| Formula | Space group | Theory | Result |
|---|---|---|---|
| CaV$_{6}$Co$_{4}$Sn$_{2}$Pd | P4/mmm | ML-r2SCAN | plasma frequency 2.23 eV |
| Hf5Fe4Cu | P4/mmm | ML-r2SCAN | plasma frequency 3.30 eV |
| Rb$_{2}$La$_{2}$S$_{3}$ | R$\bar{3}$m | ML-r2SCAN+rVV10 | plasma frequency 2.03 eV |
| Al$_{16}$Cu$_{8}$IrPd$_{7}$ | Fm$\bar{3}$m | ML-r2SCAN | plasma frequency 5.87 eV |
| Ti$_{16}$N$_{15}$ | P4/mmm | ML-r2SCAN | plasma energy in r2SCAN 5.26 eV |
| Ti2V3SnGe2Pt4 | P4/mmm | ML-r2SCAN | plasma frequency 2.21 eV |
| Fe2GeZn4In3 | P-4m2 | ML-r2SCAN | plasma frequency 3.47 eV |
| Ag7Rh3 | C2/m | ML-r2SCAN | plasma frequency 4.25 eV |
| Pm3Pt | Cmcm | ML-r2SCAN | plasma frequency 2.52 eV |
| Zr$_{6}$Al$_{9}$B$_{2}$C$_{3}$ | P$\bar{3}$m1 | ML-r2SCAN | plasma frequency 3.08 eV |
| CaRhBi2 | P4/nmm | ML-r2SCAN+rVV10 | plasma frequency 5.20 eV |
| Y$_{4}$Ni$_{4}$In | C2/m | ML-r2SCAN | plasma frequency 3.03 eV |
| SrSiAl$_{4}$ | Pmma | ML-r2SCAN | plasma frequency 4.42 eV |
| HoFe2SiC | Cmcm | ML-r2SCAN | plasma frequency 2.11 eV |
| Ti$_{2}$ReAl$_{3}$ | P6$_{3}$/mmc | ML-r2SCAN | plasma frequency 2.35 eV |
| La2Pt4GeAs3 | P-4m2 | ML-r2SCAN | plasma frequency 3.87 eV |